Calculated results with some random noise added

Task: estimate the approximate r2SCAN result for substitutional Zn on the Ni sublattice diffusing with a Ni vacancy in Ni [Fm-3m] (fcc).
Answer: hopping barrier for long-range diffusion (in all three dimensions) 0.96 eV

Q: What does approximate HSE06 give for the Zr_In-H_i complex in bixbyite In2O3?
A: The neutral complex dissociation energy is -0.42 eV.

Q: What does approximate HSE06 give for the O vacancy beside substitutional Al on the Zr sublattice in HfZrO4 [Pc] (an ordered alloy)?
A: The thermodynamic +1/0 level above the valence band is 4.65 eV.

Q: What does approximate HSE06 give for a nearest-neighbor pair of Si at an Al site and C substituting for Al in α-Al2O3?
A: The binding energy (positive if they attract) (C_Al(+1) + Si_Al(+1) → C_Al–Si_Al(+2)) is 0.25 eV.